These calculated values have been blurred a little, so none is exact

Compound  Symmetry  System  Functional  Remark  Result
cubic BN  -  V_B-V_N pair  approximate HSE06  -  ε(0/-1) referenced to the valence band edge 2.26 eV
hexagonal La2O3  P-3m1  Hf_La-O_i pair  approximate HSE06  -  fixed-charge binding energy (q = +2) 0.08 eV
Hf0.5Zr0.5O2 in hafnia's polar orthorhombic form, with Hf and Zr in alternate (001) planes  -  Ti occupying one Hf site paired with the Ga_Hf substitutional defect at nearest-neighbour distance  approximate HSE06  -  transition level above valence band (-1/-2) 3.71 eV
w-AlN  -  Zr on the Al sublattice next to Ti at a site normally held by Al  approximate HSE06  -  transition level above valence band (0/-1) 4.74 eV
wurtzite GaN  -  interstitial F beside Li substituting for Ga  approximate HSE06  Li_Ga–F_i can rearrange into a lower defect; F_i can rearrange into a lower defect  pair binding energy at total charge -1 2.26 eV
crystalline InGaZnO4, with Ga and Zn ordered in rows  -  W at an In site next to a F_i interstitial  approximate HSE06  W_In(+3) may not be converged; F_i can rearrange into a lower defect  binding energy (Fermi level at mid-gap) 1.66 eV
MgO  Fm-3m  N occupying one O site and a vacancy on the Mg sublattice on neighbouring sites  approximate HSE06  N_O–v_Mg(+5) may not be converged; N_O–v_Mg can rearrange into a lower defect; N_O(+4) may not be converged  binding energy (positive if they attract) (N_O(+4) + v_Mg(+1) → N_O–v_Mg(+5)) 5.18 eV
bixbyite In2O3  Ia-3  complex of a C_O substitution and a vacant O site  approximate HSE06  the host may rearrange around C_O–v_O(+4)  reaction energy gain for C_O(+2) + v_O(+2) → C_O–v_O(+4) 0.32 eV
W  Im-3m  Si substituting W and migrating via a W vacancy, bcc  approximate r2SCAN  -  migration barrier (in all three dimensions) 2.21 eV
c-Si  -  complex of one Cl atom in an interstitial position and S at a site normally held by Si at nearest-neighbour separation  approximate HSE06  the host may rearrange around S_Si–Cl_i(-1); at or just beyond a band edge in HSE06  depth of the 0/-1 level below the CBM 0.53 eV
polar orthorhombic HfO2  -  N on the O site beside a F_O substitution  approximate HSE06  -  0/-2 charge-state transition energy above the VBM 5.26 eV
4H-SiC  -  nearest-neighbor pair of Sc replacing a Si atom and Be in place of one Si atom  approximate HSE06  Be_Si–Sc_Si can rearrange into a lower defect  transition level above valence band (-2/-3) 1.71 eV
β-Ga2O3  -  one S atom in place of a host O atom next to S occupying one O site  approximate HSE06  S_O–S_O(+4) may not be converged; the host may rearrange around S_O–S_O(+4)  +4/+2 charge-state transition energy above the VBM 0.34 eV
zinc-blende SiGe  -  nearest-neighbor pair of a F atom at an interstitial site and Sn in place of one Ge atom, an ordered alloy  approximate HSE06  -  thermodynamic +1/-1 level above the valence band 0.21 eV
beta-Si3N4  P63/m  interstitial H atom paired with an extra H atom between lattice sites at nearest-neighbour distance  approximate HSE06  -  pair binding energy for a Fermi level at the valence band's top -0.82 eV
theta-Al2O3  -  Si on the Al sublattice immediately neighbouring one Hf atom in place of a host Al atom  approximate HSE06  -  transition level above valence band (-1/-2) 6.37 eV
diamond  -  Sn substituting for C directly beside O on the C sublattice  approximate HSE06  -  position of the -1/-2 level above the VBM 4.32 eV
monoclinic ZrO2  -  S on O moving with a neighbouring V_O with charge 0  approximate r2SCAN  In HSE06, in the smaller cell, the end of a hop relaxed to below the form that HSE06's barrier counts from, so that barrier may be too low by about 0.1 eV  migration barrier (along [0 1 0]) 1.98 eV
Cu  -  B_int, fcc  approximate r2SCAN  -  energy barrier for diffusion (excluding formation) (in all three dimensions) 0.86 eV
cubic Y2O3  Ia-3  Si on Y's site next to a vacancy of Y  approximate HSE06  Si_Y–v_Y(+2) can rearrange into a lower defect; the host may rearrange around Si_Y–v_Y(+2); a lower state of Si_Y–v_Y(+2) may be missing; the host may rearrange around v_Y(+1)  binding energy of the pair in charge state +2 0.98 eV
zircon, ZrSiO4  -  N on O's site next to a vacancy of O  approximate HSE06  -  energy released by the reaction N_O(-1) + v_O(0) → N_O–v_O(-1) 0.14 eV
α-quartz SiO2  -  carbon atom occupying a silicon site next to a P_Si substitution  approximate HSE06  the host may rearrange around C_Si–P_Si(-1)  +1/-1 thermodynamic level (from VBM) 5.95 eV
molybdenite (MoS2)  P63/mmc  first-neighbour pair formed by one Ta atom in place of a host Mo atom and one P atom in place of a host S atom  approximate HSE06  -  -1/-2 charge-state transition energy above the VBM -0.05 eV
ZB InP  -  N on P's site next to Sn on In's site  approximate HSE06  -  binding energy (positive if they attract) (N_P(0) + Sn_In(+1) → N_P–Sn_In(+1)) -0.3 eV